Surrogate-model predictions

ML-HSE gives tungsten at the zirconium position next to a hydrogen interstitial defect in monoclinic zirconia in P21/c an association energy (positive = bound) for (W_{Zr}–H_{i})^{-1} formed from W_{Zr}^{0} + H_{i}^{-1} of 0.2 eV.
estimated HSE gives Re on Hf's site next to S on O's site in monoclinic HfO2 in P21/c an association energy (positive = bound) for (Re_{Hf}–S_{O})^{+7} formed from Re_{Hf}^{+3} + S_{O}^{+4} of -2.05 eV.